Estimated by a model fitted to DFT

| crystal | space group | case | method | result |
|---|---|---|---|---|
| α-quartz O2Si | - | complex formed by a K interstitial defect and Si-site Cd | estimated HSE | binding energy (Cd_Si′′ + K_i^{•} → (Cd_Si–K_i)′, isolated defects minus complex) 2.57 eV |
| β-Ga2O3 | C2/m, #12 | complex formed by a Cr interstitial defect and Ga-site Ge | estimated HSE | binding energy (Ge_Ga^{•} + Cr_i^{×} → (Ge_Ga–Cr_i)^{•}, isolated defects minus complex) 0.11 eV |
| 2H-S2W | P63/mmc, #194 | complex formed by a W-site vacancy and W-site Cd | ML-predicted HSE | binding energy (Cd_W′′ + V_W′ → (Cd_W–V_W)′′′, isolated defects minus complex) 0.47 eV |
| monoclinic HfO2 | P21/c, #14 | complex formed by a Cu interstitial defect and an O-site vacancy | ML-predicted HSE | binding energy (EF at midgap, isolated defects minus complex) 0.26 eV |
| alpha-GaN | - | complex formed by a Na interstitial defect and Ga-site Fe | surrogate HSE | binding energy (Fe_Ga^{×} + Na_i^{•} → (Fe_Ga–Na_i)^{•}, isolated defects minus complex) 0.07 eV |
| 4H-CSi | - | complex formed by C-site Ti and C-site Cr | ML-predicted HSE | binding energy (Cr_C^{••} + Ti_C^{×} → (Cr_C–Ti_C)^{••}, isolated defects minus complex) 0.62 eV |
| theta-Al2O3 | - | complex formed by a Mn interstitial defect and Al-site Be | ML-predicted HSE | binding energy (Be_Al′ + Mn_i^{••} → (Be_Al–Mn_i)^{•}, isolated defects minus complex) 1.96 eV |
| sinoite (N2OSi2) | - | complex formed by a Cl interstitial defect and a C interstitial defect | ML-estimated HSE | binding energy (EF at midgap, isolated defects minus complex) 1.43 eV |
| MgO | Fm-3m | Ga on O's site next to interstitial C | ML-predicted HSE | binding energy (Ga_O^{×} + C_i^{×} → (Ga_O–C_i)^{×}, isolated defects minus complex) 2.35 eV |
| diamond cubic Si | - | complex formed by a Ni interstitial defect and a F interstitial defect | ML-HSE | binding energy (EF at midgap, isolated defects minus complex) 0.21 eV |
| rutile O2Sn | P42/mnm, #136 | complex formed by a Sn-site vacancy and Sn-site Zr | ML-estimated HSE | binding energy (Zr_Sn^{×} + V_Sn′′′′ → (Zr_Sn–V_Sn)′′′′, isolated defects minus complex) 0.97 eV |
| zinc-blende ZnS | F-43m | Al on Zn's site next to In on Zn's site | surrogate HSE | binding energy (EF at the VBM, isolated defects minus complex) -0.33 eV |
| anatase O2Ti | I41/amd, #141 | complex formed by a H interstitial defect and Ti-site Ag | ML-HSE | binding energy (Ag_Ti′′′ + H_i^{•} → (Ag_Ti–H_i)′′, isolated defects minus complex) 0.59 eV |
| zinc-blende AsGa | - | complex formed by Ga-site Sn and an As-on-Ga antisite | ML-estimated HSE | binding energy (neutral defects, isolated defects minus complex) 0.11 eV |
| wurtzite AlN | P63mc, #186 | complex formed by Al-site La and N-site Br | ML-HSE | binding energy (Br_N^{••} + La_Al^{×} → (Br_N–La_Al)^{••}, isolated defects minus complex) 0.37 eV |
| monoclinic O2Zr | - | complex formed by an O-site vacancy and O-site S | ML-predicted HSE | binding energy (EF at midgap, isolated defects minus complex) 1.05 eV |
| C | Fd-3m | In on C's site next to interstitial Ni | estimated HSE | binding energy (EF at the CBM, isolated defects minus complex) 0.29 eV |
| ZB InP | - | complex formed by a Ni interstitial defect and In-site Cd | estimated HSE | binding energy (Cd_In′ + Ni_i^{×} → (Cd_In–Ni_i)′, isolated defects minus complex) 0.19 eV |
| wurtzite ZnO | P63mc | C on Zn's site next to F on O's site | ML-predicted HSE | binding energy (C_Zn^{×} + F_O^{•} → (C_Zn–F_O)^{•}, isolated defects minus complex) 0.95 eV |
| beta-Si3N4 | P63/m | Li on Si's site next to P on Si's site | ML-predicted HSE | binding energy (Li_Si′′ + P_Si^{•} → (Li_Si–P_Si)′, isolated defects minus complex) 1.69 eV |